## amorphous Ni53Au31P16
ML-DFT-r2SCAN results
remark: a learned potential made the glass
mean nearest-neighbour bond distance: 2.604 angstrom

## a-N-Mo-H-Si (28 at.% Mo, 24 at.% H and 15 at.% Si, balance N, 2.098 g/cm3)
ML-r²SCAN+rVV10 results
remark: a learned potential made the glass
mean nearest-neighbour bond distance: 1.949 angstrom